Surrogate-model predictions

{"compound": "Cmm2 V2MoO8(010) on F-43m ZnSe(110)", "method": "estimated r2SCAN+rVV10", "work of separation [J/m²]": 0.71}